{"formula": "Al1 Ni2 O6 Ta1", "sg": "No. 146", "xc": "ML-r2SCAN+U shifted to the HSE06 gap", "refractive index perpendicular to the c axis at 589 nm": 2.11}
{"formula": "Br12 Cu6 H28 Mn4 O12 Pb1", "sg": "No. 148", "xc": "ML-r2SCAN shifted to the HSE06 gap + SOC", "refractive index perpendicular to the c axis at 589 nm": 1.97}
{"formula": "Cl6 K1 Tc1 Tl1", "sg": "No. 163", "xc": "ML-r2SCAN+rVV10 shifted to the HSE06 gap", "refractive index perpendicular to the c axis at 589 nm": 2.03}
{"formula": "Br6 Na2 Rb1 Sb1", "sg": "No. 146", "xc": "ML-r2SCAN shifted to the HSE06 gap + SOC", "refractive index perpendicular to the c axis at 589 nm": 2.04}
{"formula": "Eu1 F6 Pr1", "sg": "No. 174", "xc": "ML-r2SCAN+rVV10 shifted to the HSE06 gap", "refractive index perpendicular to the c axis at 589 nm": 1.55}
{"formula": "PbFCl-type SrIF", "xc": "ML-r2SCAN+rVV10 shifted to the HSE06 gap", "refractive index perpendicular to the c axis at 589 nm": 1.94}
{"formula": "K2CaHgF6", "sg": "R3", "xc": "ML-r2SCAN shifted to the HSE06 gap", "refractive index perpendicular to the c axis at 589 nm": 1.50}
{"formula": "Cl5 Cs2 Mg1 O1", "sg": "No. 107", "xc": "ML-r2SCAN+U shifted to the HSE06 gap", "refractive index perpendicular to the c axis at 589 nm": 1.71}
{"formula": "Ac1 K1 Po2", "sg": "No. 166", "xc": "ML-r2SCAN shifted to the HSE06 gap + SOC", "refractive index perpendicular to the c axis at 589 nm": 3.38}
{"formula": "GeGaIO6", "sg": "P-31c", "xc": "ML-r2SCAN shifted to the HSE06 gap", "refractive index perpendicular to the c axis at 589 nm": 2.28}
{"formula": "F6 Fr2 W1", "sg": "No. 164", "xc": "ML-r2SCAN shifted to the HSE06 gap", "refractive index perpendicular to the c axis at 589 nm": 1.62}
{"formula": "Ba1 Cd1 O8 S2", "sg": "No. 164", "xc": "ML-r2SCAN shifted to the HSE06 gap", "refractive index perpendicular to the c axis at 589 nm": 1.63}
{"formula": "O6 Rh1 Sr2 Tl1", "sg": "No. 146", "xc": "ML-r2SCAN shifted to the HSE06 gap", "refractive index perpendicular to the c axis at 589 nm": 2.28}
{"formula": "Ge1 Hf1 Mn1 S6", "sg": "No. 102", "xc": "ML-r2SCAN+U shifted to the HSE06 gap", "refractive index perpendicular to the c axis at 589 nm": 3.71}
{"formula": "Cr4 Hf1 O6 S5", "sg": "No. 147", "xc": "ML-r2SCAN+rVV10 shifted to the HSE06 gap", "refractive index perpendicular to the c axis at 589 nm": 3.13}
{"formula": "Al2 B2 O7 V1", "sg": "No. 155", "xc": "ML-r2SCAN+U shifted to the HSE06 gap", "refractive index perpendicular to the c axis at 589 nm": 1.62}